Approximate values from a learned model for materials that may not exist (not calculations)

| formula | symmetry | case | theory | result |
|---|---|---|---|---|
| orthorhombic SrPt5As2 | Immm, orthorhombic | - | ML-DFT (r2SCAN) | ε_2^inter(1.5 eV) 19.7 |
| rhombohedral ZrTa(PO4)3 | R3c, rhombohedral | - | ML-DFT (r2SCAN) | phonon free energy F_ph(200 K) 83.4 meV/atom |
| orthorhombic CaY6Te8 | Pmmn, orthorhombic | - | ML-r2SCAN+rVV10 | ε_2^inter(1.5 eV) 2.12 |
| rhombohedral LiTi2(PO4)3 | - | - | ML-DFT (r2SCAN) | ω_LO,max 1257 cm^-1 |
| RbAg3HfTe4 | P-43m | - | ML-r2SCAN+rVV10 shifted to the HSE06 gap | n_∞ 2.47 |
| rhombohedral BaOsF6 | R-3, rhombohedral | 300 K | ML-DFT (r2SCAN) | C_V/V 2.43 MJ/(m³ K) |
| monoclinic SnH4 | C2/c, monoclinic | - | ML-r2SCAN+SOC | energy separation of the spin-split valence bands 0.00 meV |
| orthorhombic WGa | Pnma, orthorhombic | - | ML-DFT (r2SCAN) | hyperbolic spectral bandwidth Δ(ħω) 0.000 eV |
| orthorhombic LaRh2Bi3 | Pmc2_1, orthorhombic | - | ML-DFT (r2SCAN) | compressional wave velocity 3.29 km s⁻¹ |
| CsKCa2As2 | P4mm | - | ML-r2SCAN+rVV10 | energy separation between the two lowest conduction bands 0.45 eV |
| KBSiSe4 | I222 | - | ML-r2SCAN+rVV10 | net magnetic moment μ 0.000 μB per atom |
| triclinic YAg16Ga7B8O32 | P1, triclinic | - | ML-r2SCANh | ρ 6.33 g cm⁻³ |
| tetragonal ordered Mg0.2Cd0.8Se | I-4, tetragonal | - | ML-r2SCAN+rVV10 and r2SCAN | magnitude of the hydrostatic piezoelectric strain constant 0.00 pC/N |
| rhombohedral Ba3Ru10O17 | R-3m, rhombohedral | - | ML-r2SCAN+U | ρ 7.34 g cm⁻³ |
| cubic Ga4GeP3 | P-43m, cubic | - | ML-DFT (r2SCAN) | cohesive energy E_c 3.49 eV atom⁻¹ |
| Ge2PdAuSe2 | Cm | - | ML-r2SCAN+rVV10 | 11 component of the elastic stiffness tensor in Voigt notation 112 GPa |